Estimates from a network trained on simulations for known or invented materials (not calculations).

We ran ML-r²SCAN on Pd5Ti4Zr (P4/mmm, #123) and found that its 400–700 nm absorption cross section per volume of a sphere in water in the small-particle limit is 20 μm²/μm³. We ran ML-r2SCAN+rVV10 with HSE06 band edges on a vacant Li site in InLiTe2 (I-42d, #122) (at the defect's most favorable μ limit) (remark: further charges may be stable) and found that its formation energy E_f of the defect with charge 0 for a Fermi level at the top of the valence band is 1.1 eV.